Compound; Space group; Case; Functional; Remark; Result
rhombohedral Ag3SiTe3; R-3, #148; -; ML-r²SCAN; -; shear modulus 11.8 GPa
I-4 Ni3P(110) on C2/c BiO2(100); -; -; ML-r2SCAN+rVV10 with HSE06 band edges; this method failed a lab check; electron barrier 0.45 eV
Pd(OH)F; P-3m1; -; ML-r2SCAN+U+rVV10; -; shear modulus 22.5 GPa
amorphous silicon strontium boron oxynitride (Si0.75Sr0.15B0.1O1.423N0.251); -; -; ML-r²SCAN; a learned potential made the glass; static dielectric constant 6.00
monoclinic Li6Ba2Mg (10-1) surface; C2/m, #12; -; ML-RPBE; -; adsorption energy of CO by RPBE -1.05 eV
Cs4Zr6Ti2Sb9As3; R-3m; -; ML-HSE; -; predicted band gap 0.00 eV
monoclinic RbGaCr2O8; C2/m, #12; at T = 300 K; ML-r²SCAN; -; isotopically pure lattice thermal conductivity 1.42 W/(m K)
Ba2TiSi2O8; P4bm; K on Ba's site; ML-DD-RSH-CAM; further charges may be stable; transition level above valence band (0/-1) 2.29 eV
Ni; -; dilute La impurity; ML-r²SCAN; -; heat of solution from its element 2.21 eV
Ce(001) on ZrO2(−111) (baddeleyite structure); -; -; ML-r2SCAN+rVV10 with HSE06 band edges; -; electron barrier 0.88 eV
monoclinic HfMoS3O; Cm, #8; -; ML-rev-vdW-DF2; -; predicted band gap 0.57 eV
cubic In2CoAu; Fm-3m, #225; -; ML-r²SCAN; -; predicted band gap 0.00 eV